{"formula": "Nb3O7Cl", "sg": "Pnma", "xc": "ML-DFT-r2SCAN", "hole mass [m_e]": 5}
{"formula": "MgCd2NiAg2O8", "sg": "P21", "xc": "ML-DFT-r2SCAN", "hole mass [m_e]": 4}
{"formula": "K2CaPbO4", "sg": "P2/m", "xc": "ML-DFT-r2SCAN", "hole mass [m_e]": 2.7}
{"formula": "V7Ag8PO24", "sg": "P21", "xc": "ML-DFT-r2SCAN", "hole mass [m_e]": 11}
{"formula": "Zr3TeO8", "sg": "Pca21", "xc": "ML-DFT-r2SCAN", "hole mass [m_e]": 2.8}
{"formula": "KP8", "sg": "P-1", "xc": "ML-DFT-r2SCAN", "hole mass [m_e]": 1.5}
{"formula": "Na2CaPbBr6", "sg": "P1", "xc": "ML-r2SCAN+rVV10", "hole mass [m_e]": 2.7}
{"formula": "Na3Tl2I5", "sg": "R-3m", "xc": "ML-r2SCAN+rVV10", "hole mass [m_e]": 1.0}
{"formula": "Na3ErCl6", "sg": "P21/c", "xc": "ML-r2SCAN+rVV10", "hole mass [m_e]": 5}
{"formula": "CaSc2O4", "sg": "Cmcm", "xc": "ML-DFT-r2SCAN", "hole mass [m_e]": 2.4}
{"formula": "MoAl31Sb8As24", "sg": "Cm", "xc": "ML-r2SCAN+rVV10", "hole mass [m_e]": 1.7}
{"formula": "Ca2FeN2F", "sg": "Pmmn", "xc": "ML-DFT-r2SCAN", "hole mass [m_e]": 1.4}
{"formula": "Ba2RaLa3V6O18", "sg": "P2", "xc": "ML-r2SCAN+U", "hole mass [m_e]": 2.9}
{"formula": "Ca3B6Sb2O9", "sg": "P-1", "xc": "ML-DFT-r2SCAN", "hole mass [m_e]": 0.7}
{"formula": "Ca9B2C4H8", "sg": "Cmcm", "xc": "ML-DFT-r2SCAN", "hole mass [m_e]": 2.1}
{"formula": "CaMgBeCdSe4", "sg": "P-4m2", "xc": "ML-HSE06 with spin-orbit coupling where it matters, averaged at 300 K, over all directions", "mean hole mass in HSE06 [mₑ]": 1.1}
{"formula": "Ba6SnO8", "sg": "Fm-3m", "xc": "ML-DFT-r2SCAN", "hole mass [m_e]": 1.5}
{"formula": "La3HfAg2Sn2O13", "sg": "P-1", "xc": "ML-DFT-r2SCAN", "hole mass [m_e]": 6}
{"formula": "TlMoF4", "sg": "P63/mmc", "xc": "ML-r2SCAN+U", "hole mass [m_e]": 6}
{"formula": "Ba6As2PCl3", "sg": "Cmc21", "xc": "ML-r2SCAN+rVV10", "hole mass [m_e]": 3}
{"formula": "Sb9P3Au2Cl4", "sg": "Cc", "xc": "ML-r2SCAN+rVV10", "hole mass [m_e]": 0.7}
{"formula": "Mn7F16", "sg": "P3m1", "xc": "ML-r2SCAN+U", "hole mass [m_e]": 14}
{"formula": "CsHS2O6F2", "sg": "C2/c", "xc": "ML-DFT-r2SCAN", "hole mass [m_e]": 19}
{"formula": "InSb(P2O7)2", "sg": "Pna21", "xc": "ML-DFT-r2SCAN", "hole mass [m_e]": 16}